{"compound": "GeTeSe glass (atomic ratio Ge:Te:Se = 40:49:11)", "method": "ML-r2SCAN with HSE06's shift", "remark": "a learned potential made the glass; this method failed a lab check", "estimated optical band gap E_g from the Tauc plot [eV]": 0.48}
{"compound": "La15.2Zr14.8Ge3.7Ba3.3O63 glass", "method": "ML-r2SCAN with HSE06's shift", "remark": "a learned potential made the glass; this method failed a lab check", "estimated optical band gap E_g from the Tauc plot [eV]": 5.23}
{"compound": "Zn30.4Hf6.5Si6.5O56.5 glass", "method": "ML-r2SCAN with HSE06's shift", "remark": "a learned potential made the glass; this method failed a lab check", "estimated optical band gap E_g from the Tauc plot [eV]": 3.41}
{"compound": "amorphous Al71Si19Y10 oxide", "method": "ML-r2SCAN with HSE06's shift", "remark": "a learned potential made the glass; this method failed a lab check", "estimated optical band gap E_g from the Tauc plot [eV]": 6.04}
{"compound": "Si–Mg–O–N glass (28.3 at.% Si, 10.5 at.% Mg, 49.6 at.% O and 11.6 at.% N)", "method": "ML-r2SCAN with HSE06's shift", "remark": "a learned potential made the glass; this method failed a lab check", "estimated optical band gap E_g from the Tauc plot [eV]": 5.70}
{"compound": "Ti11.5Nb10.5Pb7.1Si4.8O66 glass", "method": "ML-r2SCAN with HSE06's shift", "remark": "a learned potential made the glass; this method failed a lab check", "estimated optical band gap E_g from the Tauc plot [eV]": 3.97}
{"compound": "Sr22.5Al6.4Ti6W5.2O59.8 glass", "method": "ML-r2SCAN with HSE06's shift", "remark": "a learned potential made the glass; this method failed a lab check", "estimated optical band gap E_g from the Tauc plot [eV]": 4.61}
{"compound": "amorphous Sb40As6Se54", "method": "ML-r2SCAN with HSE06's shift", "remark": "a learned potential made the glass; this method failed a lab check", "estimated optical band gap E_g from the Tauc plot [eV]": 1.19}
{"compound": "GeTeS glass (atomic ratio Ge:Te:S = 19:10:71)", "method": "ML-r2SCAN with HSE06's shift", "remark": "a learned potential made the glass; this method failed a lab check", "estimated optical band gap E_g from the Tauc plot [eV]": 1.85}
{"compound": "NbPSe glass (atomic ratio Nb:P:Se = 30:23:47)", "method": "ML-r2SCAN with HSE06's shift", "remark": "a learned potential made the glass; this method failed a lab check", "estimated optical band gap E_g from the Tauc plot [eV]": 1.72}
{"compound": "SbTeSe glass (atomic ratio Sb:Te:Se = 53:8:39)", "method": "ML-r2SCAN with HSE06's shift", "remark": "a learned potential made the glass; this method failed a lab check", "estimated optical band gap E_g from the Tauc plot [eV]": 0.64}
{"compound": "amorphous Hf78Si12Ni10 oxide", "method": "ML-r2SCAN with HSE06's shift", "remark": "a learned potential made the glass; this method failed a lab check", "estimated optical band gap E_g from the Tauc plot [eV]": 5.09}
{"compound": "GaSi glass (atomic ratio Ga:Si = 76:24)", "method": "ML-r2SCAN with HSE06's shift", "remark": "a learned potential made the glass; this method failed a lab check", "estimated optical band gap E_g from the Tauc plot [eV]": 1.17}
{"compound": "Hf21.8Zr7.5Al4.8O65.9 glass", "method": "ML-r2SCAN with HSE06's shift", "remark": "a learned potential made the glass; this method failed a lab check", "estimated optical band gap E_g from the Tauc plot [eV]": 5.36}
{"compound": "Hf25.4La6.2Si2.7O65.6 glass", "method": "ML-r2SCAN with HSE06's shift", "remark": "a learned potential made the glass; this method failed a lab check", "estimated optical band gap E_g from the Tauc plot [eV]": 5.60}
{"compound": "Hf–Ba–O–N glass (31.6 at.% Hf, 3.5 at.% Ba, 61 at.% O and 3.9 at.% N)", "method": "ML-r2SCAN with HSE06's shift", "remark": "a learned potential made the glass; this method failed a lab check", "estimated optical band gap E_g from the Tauc plot [eV]": 4.62}
{"compound": "Hf12Si11.6Al6.7La4.9O64.7 glass", "method": "ML-r2SCAN with HSE06's shift", "remark": "a learned potential made the glass; this method failed a lab check", "estimated optical band gap E_g from the Tauc plot [eV]": 6.06}
{"compound": "amorphous Hf54P33Cu13 oxide", "method": "ML-r2SCAN with HSE06's shift", "remark": "a learned potential made the glass; this method failed a lab check", "estimated optical band gap E_g from the Tauc plot [eV]": 5.26}
{"compound": "Si24.8Zr5.1Al4.1O66 glass", "method": "ML-r2SCAN with HSE06's shift", "remark": "a learned potential made the glass; this method failed a lab check", "estimated optical band gap E_g from the Tauc plot [eV]": 5.96}
{"compound": "amorphous Hf70La16Ti14 oxide", "method": "ML-r2SCAN with HSE06's shift", "remark": "a learned potential made the glass; this method failed a lab check", "estimated optical band gap E_g from the Tauc plot [eV]": 4.47}
{"compound": "GeSiAs glass (atomic ratio Ge:Si:As = 29:19:52)", "method": "ML-r2SCAN with HSE06's shift", "remark": "a learned potential made the glass; this method failed a lab check", "estimated optical band gap E_g from the Tauc plot [eV]": 0.85}
{"compound": "amorphous Si70Mg17B13 oxynitride with 5% N", "method": "ML-r2SCAN with HSE06's shift", "remark": "a learned potential made the glass; this method failed a lab check", "estimated optical band gap E_g from the Tauc plot [eV]": 6.55}
{"compound": "B28.6Ge9.5O61.9 glass", "method": "ML-r2SCAN with HSE06's shift", "remark": "a learned potential made the glass; this method failed a lab check", "estimated optical band gap E_g from the Tauc plot [eV]": 6.32}
{"compound": "ZnSbSe glass (atomic ratio Zn:Sb:Se = 49:20:31)", "method": "ML-r2SCAN with HSE06's shift", "remark": "a learned potential made the glass; this method failed a lab check", "estimated optical band gap E_g from the Tauc plot [eV]": 1.14}